Approximate values: calculated results with some random noise added.

Question: For a substitutional gallium impurity at the zinc site paired with a substitutional indium impurity at the zinc site in ZnO, what is the complex binding energy (positive = bound) for Ga(Zn) (q = +1) + In(Zn) (q = +1) -> (Ga(Zn)–In(Zn)) (q = +2) in approximate HSE06 hybrid DFT? Answer: -0.2 eV.
In the approximate HSE06 hybrid DFT description of a boron substitutional paired with an indium substitutional in Si, the complex binding energy (positive = bound) for E_F = E_v + E_g/2 is about -0.20 eV.
The short answer is that the approximate PBE0 complex binding energy (positive = bound) for V(O) (q = 0) + V(O) (q = 0) -> (V(O)–V(O)) (q = 0) for an oxygen divacancy in cubic Sc2O3 (Ia-3) is about 0.6 eV.
Within approximate r2SCAN meta-GGA, the complex binding energy (positive = bound) for C(N) (q = 0) + F(N) (q = +2) -> (C(N)–F(N)) (q = +2) for a substitutional carbon impurity at the nitrogen site paired with a substitutional fluorine impurity at the nitrogen site in GaN comes to about 0.7 eV.
Evaluating the complex binding energy (positive = bound) for La(Zr) (q = +1) + Ta(Zr) (q = +1) -> (La(Zr)–Ta(Zr)) (q = +2) for a substitutional lanthanum impurity at the zirconium site paired with a substitutional tantalum impurity at the zirconium site in monoclinic ZrO2 (remark: the host may rearrange around La_Zr–Ta_Zr(+2); the host may rearrange around La_Zr(+1)) with approximate PBE0 gives about 0.19 eV.
With approximate HSE06 hybrid DFT, the complex binding energy (positive = bound) for Ga(Si) (q = -1) + V(Si) (q = 0) -> (Ga(Si)–V(Si)) (q = -1) for the gallium–vacancy pair in Si is 0.6 eV.
Turning to Sn on In's site next to Zn on Ga's site in InGaZnO4 (P2/m, an ordered alloy), the approximate PBE0 complex binding energy (positive = bound) for Sn(In) (q = +1) + Zn(Ga) (q = 0) -> (Sn(In)–Zn(Ga)) (q = +1) amounts to 0.05 eV.
The predicted complex binding energy (positive = bound) for H(i) (q = +1) + H(i) (q = +1) -> (H(i)–H(i)) (q = +2) for interstitial hydrogen paired with interstitial hydrogen in InGaZnO4 (P2/m, an ordered alloy), using approximate HSE06 hybrid DFT, is about -0.31 eV.
Turning to a substitutional silicon impurity at the hafnium site paired with a substitutional tantalum impurity at the hafnium site in o-HfO2 (Pca2_1), the approximate HSE06 hybrid DFT complex binding energy (positive = bound) for Si(Hf) (q = -1) + Ta(Hf) (q = 0) -> (Si(Hf)–Ta(Hf)) (q = -1) amounts to 0.36 eV.
For N on O's site next to Zn on Ga's site in InGaZnO4 (P2/m, an ordered alloy), the approximate HSE06 hybrid DFT complex binding energy (positive = bound) for n-type limit, E_F = E_c is about -0.78 eV.
Using approximate r2SCAN meta-GGA, we find that the complex binding energy (positive = bound) for Fe(Ga) (q = 0) + In(Ga) (q = 0) -> (Fe(Ga)–In(Ga)) (q = 0) for a substitutional iron impurity at the gallium site paired with a substitutional indium impurity at the gallium site in GaN is 0.31 eV.
Approximate PBE0 | a substitutional boron impurity at the silicon site paired with interstitial fluorine in alpha-quartz SiO2 (P3_221) (remark: B_Si–F_i(0) can rearrange into a lower defect; B_Si–F_i can rearrange into a lower defect; F_i can rearrange into a lower defect) | complex binding energy (positive = bound) for B(Si) (q = 0) + F(i) (q = 0) -> (B(Si)–F(i)) (q = 0) | about 2.51 eV
This section concerns N on O's site next to a vacancy of Al in theta-Al2O3 (C2/m) (remark: N_O–v_Al(+4) may not be converged; N_O–v_Al can rearrange into a lower defect; v_Al(+2) can rearrange into a lower defect; the host may rearrange around v_Al(+2)), whose complex binding energy (positive = bound) for p-type limit, E_F = E_v in approximate HSE06 hybrid DFT is about 6.24 eV.
Approximate PBE0 predicts the complex binding energy (positive = bound) for F(O) (q = -1) + V(O) (q = 0) -> (F(O)–V(O)) (q = -1) for F on O's site next to a vacancy of O in cubic Sc2O3 (Ia-3) to be 0.41 eV.
